ML-r²SCAN+U+rVV10 gives triclinic Cd1 In2 O8 P2 [P1] an elastic shear modulus of 28 GPa.